# Predictions of a model fitted to DFT for possibly hypothetical materials (not first-principles results)

- CrCuS₄Ti [P2/m]: ML-DFT-HSE06 estimated band gap 0.51 eV
- Ba₃BiGe₃Ni₂O₁₄Rb [P2₁]: ML-DFT-HSE06 estimated band gap 2.45 eV
- Cs2Sb3As3Te [P-1]: ML-HSE06 with spin-orbit coupling estimated band gap 1.37 eV
- Ca₂CuO₆Ru [C2]: ML-DFT-HSE06 estimated band gap 1.11 eV
- Ba₄F₆O [P4₂/nmc]: ML-DFT-HSE06 estimated band gap 5.07 eV
- CaMgS2 [Pmma]: ML-DD-r2SCANH with spin-orbit coupling estimated band gap 4.42 eV
- Ca₄LaTe₅ [I4/mmm]: ML-DFT-HSE06 estimated band gap 0.00 eV
- AsO₆PtRa [R3m]: ML-DFT-HSE06 estimated band gap 0.45 eV
- AsCdNaO₄ [Pnma]: ML-DFT-HSE06 estimated band gap 4.13 eV
- lithium metaborate [P2₁/c]: an ML model of an optimally tuned hybrid estimated band gap 9.88 eV
- Er3ZnReAsN [Pnma]: ML-DFT-HSE06 (remark: 4f levels left out) estimated band gap 0.00 eV
- BaGeN₂ [Pbca]: ML-DFT-HSE06 estimated band gap 3.68 eV
- HfIn₂MnO₄ [P-6m2]: ML-GW (G0W0 from HSE06) estimated band gap 0.42 eV
- Ag₂Br₅Pd [C2/m]: ML-G0W0 with spin-orbit coupling estimated band gap 0.82 eV
- AgPd₃Sb₂ [C2/m]: ML-HSE06 with spin-orbit coupling estimated band gap 0.00 eV
- Bi₃Ga₂Se₅Y₂Zn₃ [I4/mmm]: ML-DD-r2SCANH with spin-orbit coupling estimated band gap 0.27 eV
- Cs₁₅Ga₁₂Na₅O₈Te₃₀ [P1]: ML-GW (G0W0 from HSE06) estimated band gap 2.53 eV
- AlCo₂Te [I4/mmm]: ML-DFT-HSE06 estimated band gap 0.00 eV
- S₃Tm₄ [Cmmm]: ML-DFT-HSE06 (remark: 4f levels left out) estimated band gap 0.00 eV
- Ca₁₃Cd₄S₁₇ [P4/mmm]: ML-DFT-HSE06 estimated band gap 2.21 eV
- Bi2Ga4S9 [Pbam]: ML-G0W0 with spin-orbit coupling estimated band gap 2.87 eV
- F₄Fr₂Sr [Pbam]: ML-DFT-HSE06 estimated band gap 6.67 eV
- B₃₆N₃₅P [P3m1]: ML-GW (G0W0 from r2SCAN) estimated band gap 5.27 eV
- Ga₆La₄O₁₄ [R3m]: ML-DFT-HSE06 estimated band gap 3.08 eV
- HfHgO₁₂Pb₃Ti₃ [P-1]: ML-DFT-HSE06 estimated band gap 3.02 eV
- BCrTi₂ [Cmcm]: ML-DFT-HSE06 estimated band gap 0.00 eV
- Ho₈MnO₄₈Sc₂₃ [P4₂]: ML-DFT-HSE06 (remark: 4f levels left out) estimated band gap 3.43 eV
- F₆Rb₂SbTl [R3]: ML-DFT-HSE06 estimated band gap 5.05 eV
- GeSnSr₂Te₄ [P2/m]: ML-DFT-HSE06 estimated band gap 1.74 eV
- BaCoFeO₄ [P4₁22]: ML-DFT-HSE06 estimated band gap 2.69 eV
- As2O5 [Pnma]: ML-DD-RSH-CAM estimated band gap 5.77 eV
- BiLaNa₂O₄ [P2/m]: ML-DFT-HSE06 estimated band gap 2.78 eV